# Estimates from a network trained on simulations for materials that may not exist (not first-principles results)

Y6Th2NiGe12 [Cmm2] by ML-r2SCAN, quasi-harmonic to first order → mean linear thermal expansion coefficient at 300 K from r2SCAN 11.8 10⁻⁶/K
Zr3Se [R32] by ML-r2SCAN, quasi-harmonic to first order → mean linear thermal expansion coefficient at 300 K from r2SCAN 8.8 10⁻⁶/K
Ni2Gd2O5 [P4/mmm] by ML-r2SCAN, quasi-harmonic to first order → mean linear thermal expansion coefficient at 300 K from r2SCAN 10.7 10⁻⁶/K
CoBaTe3 [P2_1/c] by ML-r2SCAN, quasi-harmonic to first order → mean linear thermal expansion coefficient at 300 K from r2SCAN 19.0 10⁻⁶/K
AlSbO4 (aluminum antimonate) [Cmmm] by ML-r2SCAN, quasi-harmonic to first order → mean linear thermal expansion coefficient at 300 K from r2SCAN 4.6 10⁻⁶/K
GaZrCa [P4/nmm] by ML-r2SCAN+rVV10, quasi-harmonic to first order → mean linear thermal expansion coefficient at 300 K from r2SCAN 11.4 10⁻⁶/K
ZnB2Sb2O7 [P-1] by ML-r2SCAN, quasi-harmonic to first order → mean linear thermal expansion coefficient at 300 K from r2SCAN 7.2 10⁻⁶/K
Co3Ni [Pm-3m] by ML-r2SCAN, quasi-harmonic to first order → mean linear thermal expansion coefficient at 300 K from r2SCAN 11.0 10⁻⁶/K
Ca2Y3Ag5Sn9 [Fd-3m] by ML-r2SCAN, quasi-harmonic to first order → mean linear thermal expansion coefficient at 300 K from r2SCAN 17.4 10⁻⁶/K
CoIrO3 [P-1] by ML-r2SCAN+U → direction-averaged coefficient of linear thermal expansion (CLTE) at 300 K 6.5 10⁻⁶/K
BaSi16P2 [Cmc2_1] by ML-DFT (r2SCAN) → direction-averaged coefficient of linear thermal expansion (CLTE) at 300 K 5.2 10⁻⁶/K
Mo3CoTl2TaHf4 [Amm2] by ML-DFT (r2SCAN) → direction-averaged coefficient of linear thermal expansion (CLTE) at 300 K 7.7 10⁻⁶/K
Fe11YGe [P4/nmm] by ML-r2SCAN, quasi-harmonic to first order → mean linear thermal expansion coefficient at 300 K from r2SCAN 11.9 10⁻⁶/K
ZrK2Rb2Po4 [Cmcm] by ML-r2SCAN, quasi-harmonic to first order → mean linear thermal expansion coefficient at 300 K from r2SCAN 26.8 10⁻⁶/K
ThZrCo4N2 [Fm-3m] by ML-r2SCAN, quasi-harmonic to first order → mean linear thermal expansion coefficient at 300 K from r2SCAN 8.3 10⁻⁶/K
GaAlP2 [P-4m2] by ML-DFT (r2SCAN) → direction-averaged coefficient of linear thermal expansion (CLTE) at 300 K 4.3 10⁻⁶/K
KN3 (potassium azide) [R-3m] by ML-r2SCAN, quasi-harmonic to first order → mean linear thermal expansion coefficient at 300 K from r2SCAN 37.2 10⁻⁶/K
W3ThCs2O12 [P4/mmm] by ML-DFT (r2SCAN) → direction-averaged coefficient of linear thermal expansion (CLTE) at 300 K 8.0 10⁻⁶/K
Sn2GaAlHfC [P1] by ML-DFT (r2SCAN) → direction-averaged coefficient of linear thermal expansion (CLTE) at 300 K 10.5 10⁻⁶/K
GaCoMg2 [P6_3/mmc] by ML-r2SCAN, quasi-harmonic to first order → mean linear thermal expansion coefficient at 300 K from r2SCAN 16.0 10⁻⁶/K
Ni3SiO5 [R3m] by ML-r2SCAN, quasi-harmonic to first order → mean linear thermal expansion coefficient at 300 K from r2SCAN 7.0 10⁻⁶/K
MnNi [P4/nmm] by ML-r2SCAN, quasi-harmonic to first order → mean linear thermal expansion coefficient at 300 K from r2SCAN 12.2 10⁻⁶/K
Sn3SiO8 [P3_221] by ML-DFT (r2SCAN) → direction-averaged coefficient of linear thermal expansion (CLTE) at 300 K 8.5 10⁻⁶/K
LaFe3(BO3)4 (lanthanum iron borate) [R32] by ML-r2SCAN+U → direction-averaged coefficient of linear thermal expansion (CLTE) at 300 K 4.7 10⁻⁶/K